Output of a DFT surrogate (not calculations)

With ML-DFT (r2SCAN), we obtain for Na4LuPu3S8 (space group P2_1) a mean electron mass of 16.7 m_e.
With ML-DFT (r2SCAN), we obtain for Mg2Al3SbN2O5 (space group Pmc2_1) a mean electron mass of 0.66 m_e.